Output of a DFT surrogate for real and hypothetical materials (not simulated directly).

ML-r²SCAN gives K2NiAs2H2N2O6 in R-3 a me* of 1.4 m_e. ML-r²SCAN+rVV10 gives bilayer CSe (group 194) (remark: this method failed a lab check) a separation work of 0.25 J/m2. ML-r²SCAN gives SrMnNiGe2 in I-4m2 a bulk modulus B of 72 GPa. ML-r²SCAN+rVV10 gives Y4Bi2AsTe in Pmm2 a ħω_p of 3.2 eV. ML-r²SCAN predicts that a neutral Tm vacancy in TmIn2Sn in P4/mmm (Tm-rich) has a formation enthalpy of 1.6 eV. ML-r²SCAN+rVV10 predicts that a D019 Ti3Al(10-10)/orthorhombic ZrTe5(010) stack (remark: this method failed a lab check) has an interface separation energy of 2.0 J/m2. ML-r²SCAN+rVV10 gives the Co8Cu7In3(010) surface in Cmmm a surface energy per unit area of 1.4 J/m2. ML-r²SCAN predicts that Hf4Ti12Zn7Cu in Pm has a bulk modulus B of 115 GPa. ML-r²SCAN+U gives Fe3HgF8 in Cmmm a shear modulus of elasticity of 26 GPa. ML-r²SCAN predicts that Zn3Ga3Si12Sn2 in P4/mmm has a bulk modulus B of 77 GPa. ML-r²SCAN gives MgBe2Se2S in Cm an enthalpy of formation of -1.2 eV atom⁻¹. ML-r²SCAN+rVV10 predicts that Rb3Sr2Ca4Cl15 in Immm has an effective mass (holes) of 6 m_e. ML-r²SCAN+rVV10 gives NaBaAlS3 in Pnma an isotopically pure average lattice thermal conductivity at room temperature (r2SCAN, BTE) of 1.4 W/m-K. an ML model of a learned potential predicts that glassy Si0.51La0.46Sr0.03O1.265N0.316 has a mass density (ρ) of 4.7 g cm⁻³. ML-r²SCAN+rVV10 predicts that glassy Si39In24Te37 (remark: a learned potential made the glass) has a mass density (ρ) of 4.9 g cm⁻³. ML-r²SCAN with HSE06 band edges gives F on O's site in AlTa3O9 in C2/m (in the growth that favours it most) (remark: further charges may be stable) an energy of defect formation with the Fermi level at the gap centre of -1.1 eV.